face-centered cubic Pd, dilute Al impurity by ML-r²SCAN -> solution energy E$_{sol}$ (elemental solute reference) -2.68 eV
Mo in Im-3m, dilute Sc solute by ML-r²SCAN -> solution energy E$_{sol}$ (elemental solute reference) -0.13 eV